Estimated by a model fitted to DFT

formula	system	method	migration barrier [eV]
wurtzite gallium mononitride	interstitial Ag (Ag_i) diffusion, q = +1	surrogate r2SCAN	0.65
zinc-blende ZnSe	interstitial Sb (Sb_i) diffusion, q = +1	ML-predicted HSE06	0.66